Estimates only: a machine-learned model predicted what each named method would give, and no value below is a calculation or measurement. Some random noise has been added.

For the CuAu(101)/TiSi₂(010) (C49 type) boundary decorated with 5.6e14 atoms/cm² of O (remark: this method has passed no lab check, and failed one on pairs that react), the separation energy per unit area (after relaxation, impurity kept on the side that minimizes the energy) expected from ML-estimated r²SCAN+rVV10 is 1.7 J/m^2.
Applied to the NiAl(110)/Al-terminated 211 MAX-structured Ti₂AlC(0001) stack with N impurities at 1.2e15 cm⁻² between the layers (remark: not checked against measurements), ML-estimated DFT (r2SCAN) gives the relaxed adhesion energy (work per area to split the interface, minimized over which surface keeps the impurity) as 1.51 J/m^2.
Next is Al-terminated 211 MAX-structured Ti₂AlC(0001) covered first with 5.3 atoms/nm² of N and then with Zn(0001) (remark: not checked against measurements), where ML-estimated DFT (r2SCAN) puts the work of separation (relaxed separated slabs minus the joined interface, per unit area, with the impurity on its preferred side) at 0.9 J/m^2.
Based on ML-estimated DFT (r2SCAN), the interfacial work of separation (both surfaces relaxed, impurity retained by the one that binds it more strongly) for Ir(111) on wurtzite-structured ZnO(101̄0) with 11.9 atoms/nm² of N trapped beneath the film (remark: not checked against measurements) is estimated at about 0.5 J/m^2.
Using ML-estimated DFT (r2SCAN), we find that the relaxed separation work (lower of the values for leaving the impurity on the film or on the substrate) for Pt(111) on SiO₂(101) (α-cristobalite type) with 4.9e14 atoms/cm² of F trapped beneath the film (remark: not checked against measurements) is 0.6 J/m^2.
Method: ML-estimated DFT (r2SCAN); property: work of separation; structure: Au(001) on bixbyite-structured Sc₂O₃(110) with N at an areal density of 8.8 nm^-2 between them (remark: not checked against measurements); value: 0.0 J/m^2.
In this work, the interfacial work of separation (both surfaces relaxed, impurity retained by the one that binds it more strongly) for NiAl(110) bonded to fluorite-structured ThO₂(111) with 13.7 atoms/nm² of F in between (remark: this method failed a lab check: a work of adhesion's change between two substrates) at the ML-estimated r²SCAN+rVV10 level is about 1.1 J/m^2.
If ML-estimated r²SCAN+rVV10 is used for an interface holding 2/3 ML of Mg between Ag(111) and B-terminated CuAl2-structured W₂B(001) (remark: this method has passed no lab check, and failed one on pairs that react), the resulting relaxed interfacial work of separation is 2.4 J/m^2.
With ML-estimated DFT (r2SCAN), the relaxed separation work for Ir(111) on A-type sesquioxide-structured La₂O₃(0001) with 7.5e14 C atoms per square centimetre trapped beneath the film (remark: not checked against measurements) is 1.15 J/m^2.
If you need the impurity-modified work of separation for an overlayer of CuAu(101) on monoclinic tungsten trioxide-structured WO₃(001) with 4.6e14 atoms/cm² of C at the buried interface (remark: not checked against measurements), ML-estimated DFT (r2SCAN) gives about 0.0 J/m^2.
Result for a film of Sn(100) on scheelite-structured HfGeO₄(001) with F at an areal density of 4.3 nm^-2 at the interface (remark: this method failed a lab check: a work of adhesion's change between two substrates), ML-estimated r²SCAN+rVV10 level, separation energy per unit area (after relaxation, impurity kept on the side that minimizes the energy): 1.0 J/m^2.
For the Cu(111)/B-terminated aluminium diboride-structured HfB₂(0001) stack with 7.8e14 atoms/cm² of H between the layers (remark: this method has passed no lab check, and failed one on pairs that react), the interfacial work of separation expected from ML-estimated r²SCAN+rVV10 is 2.3 J/m^2.
If ML-estimated DFT (r2SCAN) is used for TiAl(101) on Al-terminated 211 MAX-structured V₂AlC(0001) with 11.9 Cl atoms per square nanometre between them (remark: not checked against measurements), the resulting relaxed film-substrate work of separation is 0.8 J/m^2.
In this work, the relaxed separation energy per unit area for ZrO₂(1̄11) (baddeleyite type) covered first with C at a coverage of 0.57 ML and then with Bi(0001) (remark: not checked against measurements) at the ML-estimated DFT (r2SCAN) level is about 0.13 J/m^2.
If ML-estimated r²SCAN+rVV10 is used for SiC(112̄0) (4H type) coated with Ga(010), with Mn at an areal density of 4.7 nm^-2 at the boundary (remark: this method failed its lab check), the resulting impurity-modified work of separation is 2.5 J/m^2.
If you need the work of separation (relaxed separated slabs minus the joined interface, per unit area, with the impurity on its preferred side) for an interface holding a sheet density of 4.9e14 N atoms per cm² between Al(111) and B-terminated aluminium diboride-structured ZrB₂(0001) (remark: not checked against measurements), ML-estimated DFT (r2SCAN) gives about 2.1 J/m^2.
The ML-estimated DFT (r2SCAN) result for the film-substrate work of separation (including relaxation, with the impurity remaining on the surface where it is more stable) of Au(001) bonded to rutile-structured SnO₂(100) with O impurities at 7.7e14 cm⁻² in between (remark: not checked against measurements) is 0.5 J/m^2.
